Machine-learning estimates, not calculations

| Crystal | Symmetry | System | Method | Migration barrier [eV] |
|---|---|---|---|---|
| Si | - | interstitial Hf (Hfᵢ) diffusion, q=+4 | ML-r²SCAN | 1.7 |
| Ga₂O₃ | C2/m, #12 | interstitial Si (Siᵢ) diffusion, β-phase, q=0 | ML-r²SCAN | 0.5 |